{"compound": "amorphous Al63Hf31Ta6 oxide", "method": "ML-r2SCAN meta-GGA", "remark": "a learned potential made the glass", "static relative permittivity": 12.5}
{"compound": "a-Si–Ca–O (31.3 at.% Si, 3.1 at.% Ca and 65.6 at.% O)", "method": "ML-r2SCAN meta-GGA", "remark": "a learned potential made the glass", "static relative permittivity": 4.62}
{"compound": "amorphous Hf43Nb39Al18 oxide", "method": "ML-r2SCAN meta-GGA", "remark": "a learned potential made the glass", "static relative permittivity": 18.1}
{"compound": "a-Zr–Hf–Al–O–N (22.7 at.% Zr, 10.3 at.% Hf, 2.5 at.% Al, 54.2 at.% O and 10.3 at.% N)", "method": "ML-r2SCAN meta-GGA", "remark": "a learned potential made the glass", "static relative permittivity": 23.6}
{"compound": "a-SnNH (atomic ratio Sn:N:H = 50:46:4, density 2.312 g/cm³)", "method": "ML-r2SCAN meta-GGA", "remark": "a learned potential made the glass", "static relative permittivity": 19.1}
{"compound": "a-Ge–Zn–Te–O (15.9 at.% Ge, 11.1 at.% Zn, 10 at.% Te and 63 at.% O)", "method": "ML-r2SCAN meta-GGA", "remark": "a learned potential made the glass", "static relative permittivity": 11.3}
{"compound": "amorphous Ge55As8Sb9Te28", "method": "ML-r2SCAN meta-GGA", "remark": "a learned potential made the glass", "static relative permittivity": 28.9}
{"compound": "amorphous Zn88Te12 oxide", "method": "ML-r2SCAN meta-GGA", "remark": "a learned potential made the glass", "static relative permittivity": 13.3}